Machine-learning estimates, not calculations

ML-predicted r2SCAN+rVV10 run on Sb(0001)/CrB-structured YSi(111) interface (remark: this method has passed no lab check, and failed one on pairs that react) finished: ideal work of separation (W_sep) = 0.9 J m-2
ML-predicted r2SCAN+rVV10 run on cubic TaN(100) on top of LaCrO3(001) (remark: this method failed a lab check: work of separation) finished: separation work = 2.1 J m-2
ML-predicted r2SCAN+rVV10 run on Sr(111)/orthorhombic perovskite-structured SrSnO3(001) interface (remark: this method failed a lab check: a work of adhesion's change between two substrates) finished: ideal work of separation (W_sep) = 2.4 J m-2
ML-predicted r2SCAN+rVV10 run on Al(100) on top of FeB(210) finished: separation work = 3 J m-2
ML-predicted r2SCAN+rVV10 run on PtCoO2(01-12) on top of RbSmO2(0001) (remark: this method failed a lab check: work of separation) finished: separation work = 0.6 J m-2
ML-predicted r2SCAN+rVV10 run on TiN(001) on Al-ended AlB2(0001) (aluminium diboride structure) (remark: this method has passed no lab check, and failed one on pairs that react) finished: ideal work of separation (W_sep) = 1.6 J m-2
ML-predicted r2SCAN+rVV10 run on AlAs(110) on top of Se(10-10) finished: separation work = 0.5 J m-2
ML-predicted r2SCAN+rVV10 run on P63/mmc Zr(0001) on P-3m1 SrMg2N2(10-11) (remark: this method failed a lab check: work of separation) finished: separation work = 1.4 J m-2
ML-predicted r2SCAN+rVV10 run on Pt3Si(10-1) on top of TaN(10-11) (P-62m) finished: separation work = 3.1 J m-2
ML-predicted r2SCAN+rVV10 run on NiSi(001) on top of Ta2B(101) finished: separation work = 4.6 J m-2
ML-predicted r2SCAN+rVV10 run on Zr5Al3C(10-10) on top of PbTe(110) (remark: this method failed a lab check: work of separation) finished: separation work = 1.4 J m-2
ML-predicted r2SCAN+rVV10 run on CoGa(110) on top of SrCl2(111) (remark: this method failed a lab check: work of separation) finished: separation work = 0.3 J m-2